However they are worded, all statements below give machine-learned estimates of the named method's results, not calculations or measurements. Some random noise has been added.

For an extra copper atom between lattice sites at an interface site in the Y$_2$In/Si (111) stack (remark: an idealized interface), ML-estimated r2SCAN gives the segregation energy (energy change on moving the dopant from inside the semiconductor to its most stable interface site) as -2.29 eV.
We report the ML-estimated r2SCAN interfacial segregation energy (energy at the preferred interface site, taking the semiconductor interior as zero) for an extra gold atom between lattice sites at the Ni$_3$Ge/Si (110) interface (remark: an idealized interface) as -2.6 eV.
If you need the segregation energy per dopant atom for bismuth on a host lattice site at the interface that Si (110) forms with ZrSi$_2$ (remark: an idealized interface), ML-estimated r2SCAN gives -1.4 eV.
ML-estimated r2SCAN | one indium atom in place of a host Si atom at the junction of W (bcc) and SiGe (100) (remark: an idealized interface) | interfacial segregation energy (energy at the preferred interface site, taking the semiconductor interior as zero) | -0.9 eV
For YSn$_3$ on SiGe (100) with an interstitial tantalum atom at the interface (remark: an idealized interface), ML-estimated r2SCAN gives the dopant segregation energy as about -2.02 eV.
